Output of a DFT surrogate for materials that may not exist (not simulated directly)

Crystal & Space group & Method & Cohesion energy calculated with SO coupling [eV per atom] \\
\hline
trigonal GeIrMoS$_6$ & P$\bar{3}$1c, No. 163 & ML-r2SCAN & 4.21 \\
monoclinic intermetallic SrAgYIn$_3$ & P2$_1$/m, No. 11 & ML-r²SCAN+rVV10 & 3.31 \\
BeGe2OsPbS2 & R-3m & ML-r²SCAN+rVV10 & 4.34 \\
Rb3Gd(LuO3)2 & P-3m1 & ML-r2SCAN & 5.51 \\
orthorhombic niobium tantalum silicide (NbTaSi) & C222$_1$, No. 20 & ML-r2SCAN & 6.85 \\
monoclinic rubidium thallium selenide (Rb$_3$TlSe$_3$) & C2/m, No. 12 & ML-r²SCAN+rVV10 & 2.80 \\
hexagonal intermetallic Ce$_5$CuSn$_3$ & P6$_3$/mcm, No. 193 & ML-r2SCAN & 4.21 \\
orthorhombic intermetallic CaZnAu$_4$ & Cmcm, No. 63 & ML-r2SCAN & 3.43 \\
orthorhombic cesium erbium silver telluride (CsEr$_2$Ag$_3$Te$_5$) & Cmcm, No. 63 & ML-r²SCAN+rVV10 & 3.73 \\
NbMnGeAs & P4/nmm & ML-r2SCAN & 4.46 \\
monoclinic intermetallic Hf$_2$AuRh$_2$ & C2/m, No. 12 & ML-r2SCAN & 6.00 \\
monoclinic intermetallic Ni$_2$Al$_3$Zn$_4$ & C2/m, No. 12 & ML-r2SCAN & 3.06 \\
orthorhombic B$_5$Ir & Amm2, No. 38 & ML-r2SCAN & 6.42 \\
BaIr2SnIn & P21/m & ML-r2SCAN & 4.43 \\
LiYI4 & P2/m & ML-r²SCAN+rVV10 & 3.27 \\
monoclinic NbBiSbI$_5$Br & Cc, No. 9 & ML-r²SCAN+rVV10 & 2.57 \\
monoclinic lanthanum platinum selenide (La$_6$PtSe$_5$) & C2/m, No. 12 & ML-r²SCAN+rVV10 & 5.76 \\
Al2Zn3Hg3Te9 & Imm2 & ML-r²SCAN+rVV10 & 2.43 \\
Sr3Pt2Zn & Pnma & ML-r2SCAN & 3.53 \\
hexagonal intermetallic LaAu$_6$Ga$_4$ & P$\bar{6}$m2, No. 187 & ML-r2SCAN & 3.75 \\
rhombohedral intermetallic In$_3$W$_2$Mo$_2$ & R$\bar{3}$m, No. 166 & ML-r2SCAN & 4.58 \\
tetragonal Li$_3$GeO$_4$ & P4$_2$/mnm, No. 136 & ML-r2SCAN & 4.39 \\
triclinic francium lithium manganese hydride (Fr$_2$LiMnH$_6$) & P$\bar{1}$, No. 2 & ML-r2SCAN & 2.20 \\
monoclinic intermetallic Pd$_4$Cu$_3$Ag$_2$ & C2/m, No. 12 & ML-r2SCAN & 3.86 \\